## Ta₂Ni/GaSb(100) metal-semiconductor junction
ML-r2SCAN meta-GGA results
interfacial energy: 0.8 J m⁻²

## LiYS₂ (lithium yttrium sulfide) (C2/c, no. 15)
ML-r2SCAN meta-GGA results
K_0: 53 GPa

## KAlO₂ (potassium aluminum oxide) (P4₁2₁2, no. 92), (001) surface
ML-r²SCAN+rVV10 results
surface energy per unit area: 1.4 J m⁻²

## CsTaV₂O₈ (cesium tantalum vanadium oxide) (I4₁md, no. 109)
ML-r2SCAN meta-GGA results
hole effective mass m_h*: 4 m_0

## Hf₂Si/AlGaN₂(10-10) metal-semiconductor junction
ML-r2SCAN meta-GGA results
interfacial energy: 0.0 J m⁻²

## 4H-type SiC(11−20) covered by Ru(0001)
ML-r²SCAN+rVV10 with HSE06 band edges results
n-type SBH: 1.6 eV

## GaAs₀.₆₈₇₅P₀.₃₁₂₅–Si₀.₁₅₆₂₅Ge₀.₈₄₃₇₅ heterointerface, (001) orientation, at the in-plane lattice constant of GaAs
ML-HSE06 + spin-orbit coupling results
remark: this method failed a lab check
valence band offset ΔE_v (positive if lower in Si₀.₁₅₆₂₅Ge₀.₈₄₃₇₅): -0.5 eV

## BiGe₂S₉Sb₃Se(11-20) surface (R3m, no. 160)
ML-r²SCAN+rVV10 results
E_vac − E_VBM: 5.6 eV

## Ti₂TaAl₂B₅ (titanium tantalum aluminum boride) (P6₃/mmc, no. 194)
ML-r2SCAN meta-GGA results
K_0: 206 GPa

## monolayer GaS on Fe(110)
ML-r²SCAN+rVV10 with HSE06 band edges results
remark: this method failed a lab check
n-type SBH: 0.7 eV

## a-Te₄₁Ge₄₀As₁₉
ML-r²SCAN with HSE06's shift results
remark: a learned potential made the glass; this method failed a lab check
estimated Tauc gap: 0.4 eV

## amorphous Hf74Mo26 oxynitride with 39% N
ML-r²SCAN+rVV10 results
remark: a learned potential made the glass
modulus of elasticity in tension: 152 GPa